# ML estimates for real and hypothetical materials

Formula	Functional	Remark	Electron barrier from the first layer into the second [eV]
InAsP (P content 37.5%)/AlSb heterojunction, pseudomorphic on InAs(001)	ML-HSE06 + spin-orbit coupling	this method failed a lab check	1.20
GaAsP (P content 18.75%)/AlPSb (Sb content 75%) heterojunction, pseudomorphic on InP(110)	ML-HSE06 + spin-orbit coupling	this method failed a lab check	0.56
In$_{0.5}$Al$_{0.1875}$Ga$_{0.3125}$As/In$_{0.5}$Al$_{0.0625}$Ga$_{0.4375}$As heterojunction, pseudomorphic on GaP(001)	ML-HSE06 + spin-orbit coupling	this method failed a lab check	-0.06
Al0.1875Ga0.8125As/Zn0.75Mg0.25Se on GaAs(001)	ML-HSE06 + spin-orbit coupling	this method failed a lab check	-0.04